Learned estimates of DFT results for real and hypothetical materials (not first-principles results)

1. Cd$_{3}$Hf$_{3}$P$_{3}$Se$_{7}$ (R$\bar{3}$m, rhombohedral): ML-r²SCAN+rVV10 unscreened plasma frequency 2.02 eV
2. CdHg$_{2}$Gd (100) surface (Fm$\bar{3}$m, cubic): ML-DFT-LDA work function Φ 4.16 eV
3. monoclinic As$_{2}$Te$_{3}$ (100)/zircon-type HfSiO$_{4}$ (101) heterojunction: ML-r²SCAN+rVV10 with HSE06 band edges valence-band offset (film minus the substrate) 2.03 eV
4. UInO$_{2}$Cl$_{2}$ (P4mm, tetragonal): ML-r²SCAN+U hole mass 5.7 m0